Estimated by a model fitted to DFT

estimated HSE06 hybrid DFT predicts that a defect pair of an interstitial iron atom and scandium incorporated on the gallium sublattice in beta-Ga2O3 [C2/m] has a binding energy (positive if they attract) (Sc_Ga(0) + Fe_i(+1) → Sc_Ga–Fe_i(+1)) of 0.04 eV. estimated HSE06 hybrid DFT gives Sr on Si's site next to interstitial Fe in α-quartz SiO2 [P3221] a binding energy (positive if they attract) (between neutral defects) of 4.99 eV.